A machine-learned model estimated all of the following values to approximate the stated functional; they are not calculations or measurements. Some random noise has been added.

Our surrogate DFT (r2SCAN) estimate of the dopant segregation energy (best interface site relative to the semiconductor interior, negative if the interface is preferred) for one F atom in an interstitial position at the plane of contact between CoSi and SiGe(001) (remark: an idealized interface) is -1.0 eV.
Surrogate DFT (r2SCAN) | an extra Mo atom between lattice sites at the buried interface of NbGe₂-covered Si(001) (remark: an idealized interface) | interface segregation energy (referenced to the dopant inside the semiconductor, negative if the best interface site attracts it) | -1.7 eV
Entry for Al substituting for Si at the plane of contact between V₃Pd and Si(111) (remark: an idealized interface): surrogate DFT (r2SCAN) segregation energy (minimum dopant energy over interface sites minus its energy within the semiconductor) = -1.5 eV.
[surrogate DFT (r2SCAN)] The segregation energy (minimum dopant energy over interface sites minus its energy within the semiconductor) for In occupying one Si site sitting between the V₃Pd film and the Si(110) surface (remark: an idealized interface) is about -1.42 eV.
For a system consisting of one Sb atom in place of a host Si atom located at the Si(001)/ScGe boundary (remark: an idealized interface), the surrogate DFT (r2SCAN) minimum segregation energy (interface minus semiconductor interior, at the most favourable site) is -1.1 eV.
Checked the surrogate DFT (r2SCAN) bulk-to-interface segregation energy for one Al atom in an interstitial position at an interface site in the Ni₃Ge/Ge(001) stack (remark: an idealized interface) and got -2.9 eV.
The surrogate DFT (r2SCAN) prediction for the energy of segregation (dopant at the optimal interface site minus dopant in the semiconductor) of one Si atom in place of a host Ge atom at an interface site in the TaN (rock salt)/Ge(111) stack (remark: an idealized interface) is about -0.4 eV.
The table lists the surrogate DFT (r2SCAN) best-site segregation energy (interface minus semiconductor interior) for H at an interstitial site located at the Si(111)/Lu₃Si₅ boundary (remark: an idealized interface) as -1.49 eV.
Checked the surrogate DFT (r2SCAN) segregation energy for a single Cu interstitial at the interface of Si(111) with an overlayer of Nb₃Ir (relaxed from COD 4124664) (remark: an idealized interface) and got -1.23 eV.
If you need the dopant segregation energy (best interface site relative to the semiconductor interior, negative if the interface is preferred) for a single Pd interstitial at the boundary between SiGe(110) and a film of Tl (remark: an idealized interface), surrogate DFT (r2SCAN) gives -1.4 eV.
In surrogate DFT (r2SCAN), the segregation energy (best interface site versus semiconductor bulk, negative values favour pile-up) associated with one Al atom in place of a host Si atom at the Pt₃Pb/Si(001) interface (remark: an idealized interface) is about -1.9 eV.
Density functional theory with surrogate DFT (r2SCAN) puts the segregation energy (dopant energy at the best interface site minus that inside the semiconductor) for S at a site normally held by Si at the interface of Al on Si(110) (remark: an idealized interface) at about -2.7 eV.
